Machine-learning estimates, not calculations

According to surrogate r2SCAN+rVV10, bcc Nb(110) deposited on orthorhombic ZrSi(010) has a work of separation of 4.4 J/m².
At the surrogate r2SCAN+rVV10 level, hexagonal Zr5Al3C(0001) deposited on hexagonal YCu5(0001) shows a work of separation of 3.4 J/m².
At the surrogate r2SCAN+rVV10 level, tetragonal Ta3B2(100) deposited on hexagonal Tc(10-11) shows a work of separation of 5.8 J/m².
According to surrogate r2SCAN+rVV10, NaCl-type ThGe(100) deposited on NaCl-type NdTe(100) has a work of separation of 1.6 J/m².
At the surrogate r2SCAN+rVV10 level, P63/mmc Ta4AlC3(0001) on Pm-3m TiRu(110) shows a work of separation of 5.2 J/m².
At the surrogate r2SCAN+rVV10 level, hexagonal Nb2AlC(0001) deposited on hexagonal Nd(0001) shows a work of separation of 3.1 J/m².
At the surrogate r2SCAN+rVV10 level, orthorhombic AuSn4(010) deposited on tetragonal ThOTe(001) (remark: this method failed a lab check: work of separation) shows a work of separation of 0.4 J/m².
At the surrogate r2SCAN+rVV10 level, fcc Co(100) deposited on bcc Na(111) shows a work of separation of 1.4 J/m².
At the surrogate r2SCAN+rVV10 level, bcc Nb(100) deposited on β-W(100) shows a work of separation of 5.5 J/m².
At the surrogate r2SCAN+rVV10 level, Im-3m Cr(111) on P6/mmm BaAg5(10-10) shows a work of separation of 2.5 J/m².
At the surrogate r2SCAN+rVV10 level, tetragonal ZnF2(100) deposited on cubic TlBr(110) shows a work of separation of 0.4 J/m².
At the surrogate r2SCAN+rVV10 level, cubic AlP(110) deposited on orthorhombic FeP2(101) shows a work of separation of 1.8 J/m².
According to surrogate r2SCAN+rVV10, tetragonal TiAlN2(001) [rock salt (100)] deposited on hexagonal Zr(0001) has a work of separation of 3.2 J/m².
At the surrogate r2SCAN+rVV10 level, Pm-3m RuAl(100) on I4/mcm Hf2Si(001) shows a work of separation of 6.4 J/m².
At the surrogate r2SCAN+rVV10 level, face-centered cubic Ag(100) deposited on cubic InP(110) (remark: this method failed a lab check: work of separation) shows a work of separation of 1.3 J/m².
According to surrogate r2SCAN+rVV10, tetragonal Sn(110) deposited on trigonal Te(10-10) (remark: this method failed a lab check: work of separation) has a work of separation of 0.5 J/m².
According to surrogate r2SCAN+rVV10, A15 Cr3Si(110) deposited on chalcopyrite AgAlTe2(110) (remark: this method failed a lab check: work of separation) has a work of separation of 3 J/m².
At the surrogate r2SCAN+rVV10 level, rhombohedral Pt2Te3(0001) deposited on C40 NbGe2(10-11) shows a work of separation of 1 J/m².
At the surrogate r2SCAN+rVV10 level, orthorhombic YSi(001) deposited on orthorhombic Na2PtO2(011) (remark: this method failed a lab check: work of separation) shows a work of separation of 1.5 J/m².
According to surrogate r2SCAN+rVV10, Zr(0001) bonded to N-ended TaN(0001) (tungsten carbide type) (remark: this method has passed no lab check, and failed one on pairs that react) has a work of separation of 6.9 J/m².
At the surrogate r2SCAN+rVV10 level, P63/mmc Lu(10-10) on Pnma Co2Si(100) shows a work of separation of 4.7 J/m².
At the surrogate r2SCAN+rVV10 level, CsCl-type YbPd(110) deposited on orthorhombic TiGe2(010) shows a work of separation of 2.1 J/m².
At the surrogate r2SCAN+rVV10 level, delafossite PtCoO2(0001) deposited on rhombohedral LiPb(10-11) shows a work of separation of 3.9 J/m².
According to surrogate r2SCAN+rVV10, tetragonal FeNi(001) deposited on tetragonal AlGaAs2(001) [zincblende (100)] (remark: this method failed a lab check: work of separation) has a work of separation of 2.3 J/m².
At the surrogate r2SCAN+rVV10 level, trigonal Ag2F(01-11) deposited on monoclinic NbAs2(001) shows a work of separation of 2.4 J/m².
At the surrogate r2SCAN+rVV10 level, orthorhombic Ru4Si3(001) deposited on B2 TiRe(110) shows a work of separation of 4.9 J/m².
At the surrogate r2SCAN+rVV10 level, tetragonal MnIr(112) deposited on fcc Rh(110) shows a work of separation of 5.7 J/m².
At the surrogate r2SCAN+rVV10 level, α-Pt2Si(101) deposited on L12 Ni3Si(110) shows a work of separation of 4.2 J/m².
According to surrogate r2SCAN+rVV10, Mg(0001) bonded to rhombohedral perovskite-type LaAlO3(10−14) (remark: this method failed a lab check: a work of adhesion's change between two substrates) has a work of separation of 1 J/m².
At the surrogate r2SCAN+rVV10 level, rhombohedral Ni3S2(10-11) deposited on orthorhombic Sr2Sn(001) (remark: this method failed a lab check: work of separation) shows a work of separation of 1.3 J/m².
At the surrogate r2SCAN+rVV10 level, β-Ta2N(0001) deposited on bcc Na(111) shows a work of separation of 1.8 J/m².
At the surrogate r2SCAN+rVV10 level, Fm-3m CaF2(110) on P-43m Cu3NbS4(110) shows a work of separation of 0.6 J/m².